Properties predicted by machine learning for materials that may not exist

We ran an ML model of the study of a defect (r2SCAN+rVV10, against HSE06's band edges) on Li_i in AsTeS2 [P1] (remark: further charges may be stable) and found that its energy of formation of the defect with the Fermi energy at the gap centre, in the growth limit that favours it is 0.7 eV.
When KYZnCl6 [P-31c] is calculated with ML-HSE06, the estimated energy band gap is 6.0 eV.
When ThP2O7 (thorium pyrophosphate) [Pa-3] is calculated with ML-HSE06, the electronic dielectric constant is 2.4.
We ran ML-r2SCAN on CaSi2Bi2SO11 [R3] and found that its electronic dielectric constant is 3.8.
We ran ML-r2SCAN+rVV10 on AlHTe [Pnnm] and found that its estimated energy band gap is 2.4 eV.
We ran an ML model of a dielectric-dependent hybrid with spin–orbit coupling on the PbHfO3–YLuO3 heterointerface on a (001) YSc0.25In0.75O3 substrate (remark: this method failed a lab check) and found that its valence band discontinuity ΔE_v (positive if higher in the first layer) is 0.2 eV.
When Pm-3m HfIr3(111) on P-1 In4Sn3O12(001) is calculated with ML-r2SCAN+rVV10 with HSE06 band edges (remark: this method failed a lab check), the Schottky barrier to the conduction band is -0.3 eV.
We ran ML-HSE06 on Mn on Ca's site in Sr2CaP2 [Ibam] (remark: further charges may be stable) and found that its transition level ε(1+/0) measured from the VBM is 0.0 eV.
When 1L-HfSe2 on a Re(0001) electrode is calculated with ML-r2SCAN+rVV10 with HSE06 band edges (remark: this method failed a lab check), the Schottky barrier to the conduction band is 0.2 eV.
We ran ML-r2SCAN+rVV10 with HSE06 band edges on a Pd(100) contact to RbBr(100) (remark: this method failed a lab check) and found that its Schottky barrier to the conduction band is 1.8 eV.
When a (0001) slab of Ru6Ga47Pd [P-6] is calculated with an ML model of the study of adsorption in HSE06 (starting from r2SCAN's structures), the H2O adsorption energy (HSE06) is -0.4 eV.
When the (20-1) surface of Ca3Ga3Al [C2/m] is calculated with ML-r2SCAN+rVV10, the E_surf is 0.7 J m-2.
We ran ML-r2SCAN+rVV10 on amorphous Sc66Ge34 oxide (remark: a learned potential made the glass) and found that its Young's modulus is 114 GPa.
We ran ML-r2SCAN on GeMoO4 [C2/m] and found that its resistivity ρ at 300 K is 40 μΩ-cm.
We ran ML-HSE06 on P_S in MgS (magnesium sulfide) [F-43m] (remark: further charges may be stable) and found that its transition level ε(0/1-) measured from the VBM is 2.1 eV.
We ran an ML model of a learned potential on a-Si0.43Ta0.32Al0.25O1.126N0.606 and found that its density is 4.7 g/cc.